Estimates, from a fitted model

Columns: ML-estimated band-gap energy [electron volts]; ML-estimated bulk modulus [GPa]; ML-estimated volume per atom [Å³]; ML-estimated highest zone-centre phonon frequency [cm⁻¹]; ML-estimated thermal conductivity [W/(cm K)]
Tl$_{3.2}$Cd$_{0.8}$PbTe$_3$ 0.51 25.9 32 134 0.00371
K$_6$Ta$_{1.8}$Nb$_{2.2}$S$_{25}$ 1.97 19.5 25 530 0.0095
Sr$_6$La$_4$Mg$_9$Sb$_6$O$_{12}$ 1.59 71 20.0 466 0.0253
Be0.6Zn0.4Te 2.76 58 24 477 0.118
La$_3$Ag$_{0.82}$SnS$_{6.65}$Se$_{0.35}$ 2.35 59 24 384 0.0084
SrNb4O11 3.47 161 13.1 898 0.0211
K2PdH4 3.35 14.1 18.3 1896 0.0266
Ba$_4$SbAsO 0.93 38.1 34 276 0.0074
K$_2$SrAs$_2$S$_6$ 2.44 19.9 27 422 0.0099
Ni$_{0.08}$TePb$_{0.92}$ 0.28 38.9 32 67.9 0.0114
Ag$_{0.92}$Cu$_{0.08}$TbS$_2$ 2.18 66 22 314 0.0076
Ag2H2BrF3 3.59 31.0 14.5 1605 0.0050
Ba$_2$YAlTe$_5$ 1.46 32.3 35 314 0.0064
Cs$_{0.2}$Rb$_{1.8}$TeBr$_6$ 2.07 14.7 35 203 0.00435
NiH$_6$O$_5$F$_4$ 2.92 21.6 9.3 2710 0.0202
Si$_2$Ag$_4$S$_7$Hg 2.22 52 21 575 0.00259
TlBi$_{0.07}$Sb$_{0.93}$Te$_2$ 0.22 33.3 33 122 0.0083
Cd$_{0.98}$Al$_{0.02}$O 2.59 146 13.0 339 0.067
Bi$_2$Te$_{0.02}$Se$_{2.98}$ 0.33 40.4 28 174 0.0119
ZnO$_{0.8}$S$_{0.2}$ 2.90 119 13.5 540 0.111
La$_4$InSbTe$_9$ 0.62 42.7 33 178 0.0052
ZnSc$_2$S$_{2.19}$Se$_{1.81}$ 1.69 77 22 354 0.0275
Cd$_6$Se$_5$S (C2/m) 1.74 62 24 230 0.0161
GaH$_8$Li$_2$N$_5$O$_{14}$ 3.93 19.4 10.3 2642 0.0129
Tb$_2$SiS$_5$ 2.66 69 21 555 0.0153
Al$_{0.85}$Ga$_{0.15}$As$_{0.5}$Sb$_{0.5}$ 1.54 66 26 373 0.090
SmAg1.8Cu1.2Te3 0.56 47.6 26 175 0.0052
Eu$_2$W$_4$O$_{11}$ 0.96 144 12.9 762 0.0350
LaGaTeO$_6$ (P312) 4.58 138 13.2 710 0.053
Si$_{0.4}$Pt$_{0.6}$B$_3$ (Imma) 1.59 212 9.0 1063 0.224
Cr(CN)$_2$ 2.50 45.2 14.6 2445 0.072
Sr$_2$Nb$_{0.4}$InSb$_{0.6}$O$_6$ 3.81 150 13.4 792 0.0214